* Ba2SnO4 in P42/ncm, neutral Sn vacancy, Sn-rich: ML-DFT-r2SCAN E_f 10.1 eV
* a-Al29Ge5Se56S10 (at.%): ML-r2SCAN+rVV10 (remark: a learned potential made the glass) modulus of elasticity 31 GPa
* PdTi15Sn4O40 in #2, antimony dopant on a tin site: ML-DD-RSH-CAM (remark: further charges may be stable) (0/−) defect level above the top of the valence band 3.5 eV
* AgRhS2 in #11: ML-DFT-r2SCAN isotropic average of the lattice thermal conductivity tensor at 300 K without isotopic disorder (phonon Boltzmann equation, r2SCAN meta-GGA) 12 W m⁻¹ K⁻¹
* Ag2B2Te3Se in P-3m1: ML-r2SCAN+rVV10, without spin-orbit coupling average electron effective mass 0.3 m0
* RbKHfS3 in C2/c, S on Rb's site: ML-DFT-HSE06 (remark: further charges may be stable) (+/0) defect level above the top of the valence band 0.9 eV
* LaGaO3 (lanthanum gallate) in #62: ML-r2SCAN, quasi-harmonic to first order average linear CTE at 300 K (r2SCAN) 9 ppm/K
* SbGe2P3 in P21/m: ML-DFT-r2SCAN (remark: without LO-TO splitting) highest Γ-point phonon frequency 378 cm^-1
* BaPd5Bi2 in #71: ML-DFT-r2SCAN plasma frequency ωp 3.6 eV
* a-Ti0.44Si0.4Al0.16O1.3N0.41: ML-DFT-HSE06 (remark: a learned potential made the glass) estimated band gap including tail states 3.1 eV
* IrAs2 in Fd-3: ML-DFT-r2SCAN static k value 24
* orthorhombic ScAlN2(110) [wurtzite (10-10)] grown on tetragonal AgAlSe2(101): ML-r2SCAN+rVV10 with HSE06 band edges barrier height for holes going from the film to the substrate -0.7 eV
* Ba2SbVO6 in Cmc21: ML-DFT-r2SCAN static k value 12
* Sm(CN2)Cl in #11: ML-DFT-HSE06 (remark: 4f levels left out) estimated VBM–CBM gap 4.5 eV
* Al3Ga3Si6Te5S5 in #160: ML-r2SCAN+rVV10 estimated VBM–CBM gap 0.8 eV
* crystalline MoRe/a-HfO2 interface, interfacial oxygen 4.5 nm⁻²: ML-DFT-r2SCAN (remark: a learned potential made the glass) rigid work of separation 2.9 J m-2
* In2TeO6 (indium tellurate) in #150, fluorine dopant on an oxygen site: ML-DFT-HSE06 (remark: further charges may be stable) (+/0) defect level above the top of the valence band 3.1 eV
* TlScO2 in #88: ML-r2SCAN+rVV10 rigidity modulus 21 GPa
* monoclinic Al2O3(100) grown on orthorhombic ZnGeN2(010): ML-r2SCAN+rVV10 with HSE06 band edges barrier height for holes going from the film to the substrate -1.4 eV
* BeGa2Se4 in #62: ML-DFT-r2SCAN E_form -0.7 eV per atom
* NbIr/AlGaSb2(001) metal-semiconductor junction: ML-r2SCAN with HSE06 band edges (remark: this method failed a lab check) Schottky barrier Φn 0.5 eV
* Y3NiCr3(20-1) surface in #12: an ML model of the study of adsorption in HSE06 (starting from r2SCAN's structures) adsorption energy E_ads of C at the HSE06 level 1.2 eV
* TiPdSi in Pnma, (210) surface: ML-RPBE Ead of S using RPBE -1.9 eV
* amorphous Hf69Sc31 oxide: ML-DFT-r2SCAN (remark: a learned potential made the glass) total dielectric constant (electronic + ionic) 20